compound, symmetry, system, method, remark, result
RaGeN2, Pna21, N on Ge's site, ML-r2SCAN with HSE06 band edges, further charges may be stable, donor level (+1/0) below Ec 1.4 eV
LiGeF3, Pnma, -, ML-DFT (r2SCAN), -, net magnetization 0.00 μB/atom